Machine-learning estimates, not calculations

- monoclinic ZrO2, Cr at an interstitial site paired with Sn on the Zr sublattice at nearest-neighbour distance: estimated HSE06 binding energy for E_F pinned at the host's own trapped hole's level 0.14 eV
- orthorhombic Si2N2O, As on Si's site next to P on Si's site: ML-predicted HSE06 fixed-charge binding energy for As_Si(+1) + P_Si(+1) → As_Si–P_Si(+2) -0.69 eV
- beta-Si3N4, nearest-neighbor pair of a S_N substitution and hafnium substituting for silicon: ML-predicted HSE06 fixed-charge binding energy for Hf_Si(0) + S_N(-1) → Hf_Si–S_N(-1) 1.28 eV
- anatase TiO2, nearest-neighbor pair of Sb replacing a Ti atom and substitutional C on the O sublattice: estimated HSE06 neutral binding energy 1.02 eV
- tetragonal SrTiO3, P_Ti-V_Sr pair: ML-HSE06 binding energy evaluated at mid-gap 0.15 eV
- CuAu-I ordered InGaAs2, interstitial Fe atom next to one C atom in place of a host As atom, an ordered alloy: ML-HSE06 binding energy (positive if they attract) (Fermi level at mid-gap) 0.57 eV
- 2H-WS2, Be in place of one W atom paired with a missing S atom: ML-estimated HSE06 E_B (neutral) 1.5 eV
- cubic BN, Br substituting for N beside Be at a B site: estimated HSE06 binding energy, neutral complex from neutral partners 6.08 eV